{"compound": "Tl(0001) on LiCl(110) (rock salt structure)", "method": "ML-r2SCAN+rVV10 with HSE06 band edges", "electron barrier [eV]": 3.47}
{"compound": "Sr2CuSO6", "space_group": "I4/m", "method": "ML-r2SCAN and HSE06", "electronic permittivity": 3.66}
{"compound": "(001) Ni₇Rh₈ surface", "space_group": "P2/m", "method": "ML-r²SCAN", "work function [eV]": 4.76}
{"compound": "Ir₂AgCu₆Al", "space_group": "R3̄m", "method": "ML-HSE06", "estimated band gap [eV]": 0.00}
{"compound": "Mo₂B on α-Ga₂O₃ (0001)", "method": "ML-r²SCAN", "interface energy [J/m²]": 1.42}
{"compound": "Sr (001)–CaO (110) interface", "method": "ML-r2SCAN+rVV10", "remark": "this method failed a lab check", "work of separation [J/m²]": 1.19}
{"compound": "SnTe₂I₂", "space_group": "C2/m", "method": "ML-r²SCAN", "estimated band gap [eV]": 0.59}
{"compound": "a-Ti₀.₈Zn₀.₂O₁.₈/GaN insulator-semiconductor interface", "method": "ML-r2SCAN with hybrid band edges", "remark": "a learned potential made the glass; this method failed a lab check", "electron barrier [eV]": 0.77}
{"compound": "La₃SiPt₃Se₅", "space_group": "P4mm", "method": "ML-r2SCAN+rVV10", "bulk modulus [GPa]": 92}
{"compound": "amorphous Sc53Ge25Al22 oxide", "method": "ML-HSE06", "remark": "a learned potential made the glass", "estimated gap with tail states [eV]": 5.06}
{"compound": "junction between β-Al₀.₂₅In₀.₅Ga₁.₂₅O₃ and β-Sc₂O₃, strained to β-Al₀.₅In₀.₅GaO₃ (010)", "method": "an ML model of a dielectric-dependent hybrid with spin–orbit coupling", "remark": "this method failed a lab check", "hole barrier from the first layer into the second [eV]": 0.03}
{"compound": "VCu3Ge3PtO13", "space_group": "P21", "system": "(101) surface", "method": "ML-r2SCAN+U", "surface energy [J/m2]": 0.88}
{"compound": "In8IrRu3Au2", "space_group": "R-3m", "method": "ML-r²SCAN", "plasma frequency [eV]": 3.75}
{"compound": "Si₂RuSe₂O₄", "space_group": "Pmm2", "method": "ML-r²SCAN", "estimated band gap [eV]": 0.44}
{"compound": "R-3c Al2O3(0001) on P-4m2 InGaAs2(001) [zincblende (100)]", "method": "ML-r2SCAN+rVV10 with HSE06 band edges", "valence offset (film less substrate) [eV]": -3.32}
{"compound": "AgInTe2", "space_group": "I-42d", "system": "Cr on In's site, in the growth that favours it most", "method": "ML-r2SCAN+rVV10 with HSE06 band edges", "remark": "further charges may be stable", "formation energy with Fermi level in mid gap [eV]": 1.20}
{"compound": "(113) Ba₃ScIn₄ surface", "space_group": "P4/mmm", "method": "ML-r²SCAN", "work function [eV]": 2.83}
{"compound": "Cmcm V2B3(111) on I-42m Cu2CdSiTe4(103)", "method": "ML-r2SCAN+rVV10 with HSE06 band edges", "remark": "this method failed a lab check", "electron barrier [eV]": 0.66}
{"compound": "amorphous La36Si34Ti21Ta9 oxide", "method": "ML-HSE06", "remark": "a learned potential made the glass", "estimated gap with tail states [eV]": 4.82}
{"compound": "(001) Zn₃Fe₉Co₆Rh₂ surface", "space_group": "C2/c", "method": "ML-r²SCAN", "adsorption energy of NH3 by r2SCAN [eV]": -0.80}
{"compound": "RbTaS₃", "space_group": "Pnma", "system": "point defect V_S", "method": "ML-DD-RSH-CAM", "remark": "further charges may be stable", "transition level above valence band (+1/0) [eV]": 1.99}
{"compound": "Fm-3m Cs2ZrCl6(111) on F-43m BeTe(100), fit 2", "method": "ML-r2SCAN+rVV10", "remark": "this method failed a lab check", "work of separation [J/m²]": 0.23}
{"compound": "BaAu2O4", "space_group": "I41/a", "system": "C on O's site", "method": "ML-HSE06", "remark": "further charges may be stable", "transition level above valence band (0/-1) [eV]": 2.27}
{"compound": "Ti₂Rh₃Zn₂", "space_group": "C2/m", "system": "point defect V_Ti (q = 0), μ_Ti at the Ti-rich limit", "method": "ML-r²SCAN", "formation energy [eV]": 2.82}
{"compound": "monolayer MoSi₂N₄/Pd (111) interface", "method": "ML-r2SCAN+rVV10 with HSE06 band edges", "remark": "this method failed a lab check", "electron barrier [eV]": 0.70}
{"compound": "(0001) Li₂Ta₂Mo₃W₂N₁₀ surface", "space_group": "R3m", "method": "ML-PBEsol", "work function [eV]": 3.16}
{"compound": "junction between CdMgS (Cd fraction 0.0625) and InAlAs (In fraction 0.4375), strained to GaAs₀.₅₆₂₅P₀.₄₃₇₅ (001)", "method": "ML-HSE06 with spin–orbit coupling", "remark": "this method failed a lab check", "electron barrier from the first layer into the second [eV]": -0.28}
{"compound": "HfS", "space_group": "P-6m2", "method": "ML-r²SCAN", "shear modulus [GPa]": 105}
{"compound": "BaSiN₂", "space_group": "Cmce", "system": "point defect B_Si", "method": "an ML model of the study of a defect (r2SCAN, against HSE06's band edges)", "remark": "further charges may be stable", "defect's formation energy in mid-gap, under the growth that favours it [eV]": 1.41}
{"compound": "BaZnOS", "space_group": "Cmc21", "method": "ML-r²SCAN", "static dielectric constant": 11.8}
{"compound": "K₄Sb₂O₅Se₂", "space_group": "Cm", "method": "ML-r²SCAN", "mean electron effective mass [m_e]": 0.50}
{"compound": "Sc₄SnN₂S", "space_group": "P6̄m2", "method": "ML-r²SCAN", "formation energy [eV/atom]": -1.75}